# Neural-network predictions for possibly hypothetical materials

[ML-r²SCAN+U and HSE06] Ti15SiO32 (I-4m2, #119): high-frequency dielectric constant = 5.1
[ML-r²SCAN+rVV10] non-crystalline Al0.62Te0.27P0.11O1.75 (remark: a learned potential made the glass): dens. = 3.9 g cm⁻³
[ML-r²SCAN with HSE06's shift] amorphous Sb9Zr57Se34 (remark: a learned potential made the glass; this method failed a lab check): predicted Tauc bandgap E_g = 2.5 eV
[ML-PBEsol + spin-orbit coupling] Sc7Sn3 intermetallic (Immm, #71): electrical resistivity at 300 K = 98 μΩ·cm
[ML-r²SCAN with HSE06's shift] non-crystalline Hf0.64Zn0.36O1.64 (remark: a learned potential made the glass; this method failed a lab check): predicted Tauc bandgap E_g = 4.9 eV
[ML-DFT-r2SCAN] MgBeO2 (magnesium beryllium oxide) (Pna2_1, #33), (100)-oriented surface: valence band maximum below the vacuum level = 5.9 eV
[ML-r²SCAN, quasi-harmonic to first order] HfGaCu2 intermetallic (P4mm, #99): average linear CTE at 300 K (r2SCAN) = 12 ppm/°C
[ML-r²SCAN+rVV10 with HSE06 band edges] hexagonal CdS(11-20) on a cubic BaSe(100) substrate: valence-band offset (CdS minus BaSe) = -0.3 eV
[ML-DFT-r2SCAN] amorphous SiO2/HfO2 with an oxide layer of 75% Ti and 25% Zr (remark: a learned potential made the glass; this method failed a lab check; the HfO2 is largely crystalline): ΔV_th = -0.07 V
[ML-r²SCAN+U] LaY3Al4Ge2Pd6O20 (P3c1): predicted E_g = 0.4 eV
[an ML model of the study of adsorption in HSE06 (starting from r²SCAN's structures)] Sc2Fe3Si (P63/mmc), (0001) surface: DFT-HSE06 adsorption energy of atomic nitrogen = -1.6 eV
[ML-r²SCAN+rVV10 with HSE06 band edges] monolayer MoSSe (S side down) on In(101) (remark: this method failed a lab check): electron barrier height = 0.2 eV